Surrogate-model predictions for materials that may not exist

crystal; symmetry; functional; result
Y2Ni2O5; P-1, No. 2; ML-r2SCAN+rVV10; cohesive energy E_c including the spin-orbit interaction 6.20 eV atom⁻¹
La8IrSn2; P3_121, No. 152; ML-r²SCAN; density of states at the Fermi level 0.99 per eV per atom